compound  method  interfacial energy σ [J m⁻²]
MgY/AlN(0001)  ML-r2SCAN  1.05
MnSi/BP(001)  ML-r2SCAN  2.27
ErH2/AlGaN2(0001) Schottky contact  ML-r2SCAN  0.73
RhAs on 4H-SiC(000-1)  ML-r2SCAN  1.03
Zr3Fe on c-BN(001)  ML-r2SCAN  2.55
TaNi$_{2}$Ga/Si(110), with S segregation  ML-r2SCAN  0.31
MgAu/Si(001), with Ga segregation  ML-r2SCAN  0.91
ErAu$_{2}$/Ge(111)  ML-r2SCAN  0.51
Pd$_{2}$As/H-terminated diamond(110)  ML-r2SCAN  -0.05
SrVO$_{3}$/GaSb(001)  ML-r2SCAN  -0.40
CoSn$_{2}$/SiGe(001)  ML-r2SCAN  0.68
CoAl/GaN(10-10)  ML-r2SCAN  1.78